Estimated by a model fitted to DFT

## monoclinic HfO2, B–Mo defect pair (B_Hf–Mo_Hf)
estimated HSE06 results
remark: shallow levels aren't counted
transition level ε(1−/2−) measured down from the CBM: 0.97 eV

## zinc-blende GaAs [F-43m], Ca on Ga's site next to a vacancy of As
estimated HSE06 results
remark: shallow levels aren't counted
transition level ε(0/2−) measured down from the CBM: 0.28 eV

## wurtzite GaN [P63mc], B on Ga's site next to Si on N's site
estimated HSE06 results
remark: shallow levels aren't counted
transition level ε(3+/1+) measured down from the CBM: 2.41 eV

## 4H-SiC [P63mc], Ge on Si's site next to interstitial vanadium (V, which isn't a vacancy)
ML-HSE06 results
remark: shallow levels aren't counted
transition level ε(3+/2+) measured down from the CBM: 2.59 eV

## alpha-quartz GeO2, B–Na defect pair (B_Ge–Na_Ge)
surrogate HSE06 results
remark: shallow levels aren't counted
transition level ε(2+/1+) measured down from the CBM: 5.1 eV

## GaInO4Zn [P2/m], Ge–W defect pair (Ge_Zn–W_Zn), ordered arrangement of the alloy atoms
estimated HSE06 results
remark: shallow levels aren't counted
transition level ε(5+/4+) measured down from the CBM: 1.37 eV

## BN [F-43m], N–Nb defect pair (N_B–Nb_B)
surrogate HSE06 results
remark: shallow levels aren't counted
transition level ε(2+/1+) measured down from the CBM: 3.2 eV

## c-In2O3, Hf–S defect pair (Hf_In–S_O)
surrogate HSE06 results
remark: shallow levels aren't counted
transition level ε(5+/3+) measured down from the CBM: 2.06 eV